Surrogate-model predictions

α-quartz SiO2, P on Si's site next to Sc on Si's site by surrogate HSE06 (remark: shallow levels aren't counted) -> E(+1/0) − E_VBM 0.57 eV
theta-Al2O3 [C2/m], single Ta atom replacing Al with Na at an interstitial site as its nearest neighbour by ML-predicted HSE06 (remark: shallow levels aren't counted) -> thermodynamic charge transition level (+2/+1) from the valence band 4.33 eV
cassiterite (SnO2), Al_Sn substitutional defect directly beside the Ca_Sn substitutional defect by surrogate HSE06 (remark: shallow levels aren't counted) -> thermodynamic +1/0 level above the valence band 0.39 eV
rutile GeO2, Sb on Ge's site next to Sr on Ge's site by ML-estimated HSE06 (remark: shallow levels aren't counted) -> energy of the +1/0 transition above the valence band top 0.83 eV
diamond cubic Si [Fd-3m], nearest-neighbour pair of the Mn interstitial and substitutional As on the Si site by estimated HSE06 (remark: shallow levels aren't counted) -> transition level above valence band (+1/0) 0.86 eV
orthorhombic Si2N2O, complex of the Mg_Si substitutional defect and Mg at a site normally held by Si at nearest-neighbour separation by surrogate HSE06 (remark: shallow levels aren't counted) -> -3/-4 charge-state transition energy above the VBM 3.65 eV
4H-SiC [P63mc], interstitial H next to interstitial vanadium (V, which isn't a vacancy) by ML-predicted hybrid DFT (HSE06) (remark: shallow levels aren't counted) -> transition level above valence band (+2/+1) 1.02 eV
monoclinic HfO2 [P21/c], extra, interstitial O atom beside a Mg_Hf substitution by ML-HSE06 (remark: shallow levels aren't counted) -> ε(-2/-4) − E_V 3.04 eV